# Estimates from a network trained on simulations

We ran ML-r²SCAN on BaCdO$_{2}$ (10$\bar{1}$4) in R$\bar{3}$m, #166 and found that its surface formation energy is 0.36 J m⁻².
We ran ML-r²SCAN on YMg$_{2}$Ga$_{9}$ (10$\bar{1}$1) in P6$_{3}$/mmc, #194 and found that its surface formation energy is 0.66 J m⁻².
When the (100) surface of Rb3AgNb4O12 in Im-3 is calculated with ML-r²SCAN, the surface formation energy is 0.75 J m⁻².
We ran ML-r²SCAN on CuNi$_{5}$Te$_{8}$ (100) in F$\bar{4}$3m, #216 and found that its surface formation energy is 0.39 J m⁻².
We ran ML-r²SCAN on ZrNiPd (10$\bar{1}$) in C2/m, #12 and found that its surface formation energy is 1.80 J m⁻².
We ran ML-r²SCAN on Mo$_{2}$S$_{3}$ (011) in Cm, #8 and found that its surface formation energy is 0.40 J m⁻².
We ran ML-r²SCAN on the (100) surface of NbCd2P3 in Cmc21 and found that its surface formation energy is 0.47 J m⁻².
When Ta$_{5}$W$_{2}$C$_{3}$ (0001) in R$\bar{3}$m, #166 is calculated with ML-r²SCAN, the surface formation energy is 2.92 J m⁻².